Surrogate-model predictions

Q: What does ML-predicted r²SCAN+rVV10 give for Sr2PdO3(001) covered by Zr5Ge3(10-10) (remark: this method failed a lab check: work of separation)?
A: The work of separation is 2.35 J m-2.

Task: estimate the ML-predicted r²SCAN+rVV10 result for P21 Te2O5(100) on F-43m SiC(110).
Answer: work of separation 2.23 J m-2

Q: What does ML-predicted r²SCAN+rVV10 give for Pm-3m Pd3Sn(100) on I4/mcm KN3(112) (remark: this method failed a lab check: work of separation)?
A: The work of separation is 0.72 J m-2.

Task: estimate the ML-predicted r²SCAN+rVV10 result for Ce(111) on InTaO4(−111) (wolframite structure) (remark: this method failed a lab check: a work of adhesion's change between two substrates).
Answer: work of separation 2.74 J m-2

Task: estimate the ML-predicted r²SCAN+rVV10 result for P4/mbm Ta3B2(110) on Pnma GeS(100) (remark: this method failed a lab check: work of separation).
Answer: work of separation 2.95 J m-2

Q: What does ML-predicted r²SCAN+rVV10 give for AgGaTe2(110) covered by Pt(111) (remark: this method failed a lab check: work of separation)?
A: The work of separation is 2 J m-2.

Q: What does ML-predicted r²SCAN+rVV10 give for Ba2ZnBi2(010) covered by BaNiF6(10-10)?
A: The work of separation is 2.29 J m-2.

Q: What does ML-predicted r²SCAN+rVV10 give for trigonal La2O3(01-11) covered by NbSe2(0001) (remark: this method failed a lab check: work of separation)?
A: The work of separation is 0.61 J m-2.

Task: estimate the ML-predicted r²SCAN+rVV10 result for Pm-3m RuAl(100) on P63/mmc V2AlC(0001).
Answer: work of separation 6.15 J m-2

Task: estimate the ML-predicted r²SCAN+rVV10 result for RuAl2(111) covered by Pd2Ge(11-21) (remark: this method failed a lab check: work of separation).
Answer: work of separation 2.9 J m-2

Q: What does ML-predicted r²SCAN+rVV10 give for Fm-3m HfB12(111) on P6/mmm ThIr5(0001)?
A: The work of separation is 6.42 J m-2.

Task: estimate the ML-predicted r²SCAN+rVV10 result for Ba(110) on LaOCl(001) (remark: this method failed a lab check: a work of adhesion's change between two substrates).
Answer: work of separation 0.47 J m-2

Q: What does ML-predicted r²SCAN+rVV10 give for Ta2Si(112) covered by PrH2(111)?
A: The work of separation is 2.36 J m-2.

Task: estimate the ML-predicted r²SCAN+rVV10 result for VNi3(101) covered by hexagonal NbN(10-10).
Answer: work of separation 3.79 J m-2

Q: What does ML-predicted r²SCAN+rVV10 give for Sc2O2S(0001) covered by V3Sn(111) (remark: this method failed a lab check: work of separation)?
A: The work of separation is 1.8 J m-2.

Task: estimate the ML-predicted r²SCAN+rVV10 result for YPt2(110) covered by LaGa2(0001).
Answer: work of separation 2.95 J m-2

Task: estimate the ML-predicted r²SCAN+rVV10 result for P-62m SrP(10-10) on R-3m CaUO4(01-12).
Answer: work of separation 1.56 J m-2

Q: What does ML-predicted r²SCAN+rVV10 give for SiSe2(110) covered by VH2(110) (remark: this method failed a lab check: work of separation)?
A: The work of separation is 0.56 J m-2.

Task: estimate the ML-predicted r²SCAN+rVV10 result for P-4m2 Si3Ge(112) [diamond structure (110)] on F-43m ScPtSb(110).
Answer: work of separation 2.01 J m-2

Task: estimate the ML-predicted r²SCAN+rVV10 result for Ag(001) on ZnO(11−20) (remark: this method failed a lab check: a work of adhesion's change between two substrates).
Answer: work of separation 1.04 J m-2

Q: What does ML-predicted r²SCAN+rVV10 give for SrZn2As2(0001) covered by LaRu2(111) (remark: this method failed a lab check: work of separation)?
A: The work of separation is 1.83 J m-2.

Q: What does ML-predicted r²SCAN+rVV10 give for AgGaSe2(101) covered by RuSe2(100)?
A: The work of separation is 0.65 J m-2.

Task: estimate the ML-predicted r²SCAN+rVV10 result for K2Se3(010) covered by ZrSi(010) (remark: this method failed a lab check: work of separation).
Answer: work of separation 1.5 J m-2

Q: What does ML-predicted r²SCAN+rVV10 give for HfSe2(0001) covered by Tm(10-11) (remark: this method failed a lab check: work of separation)?
A: The work of separation is 2.07 J m-2.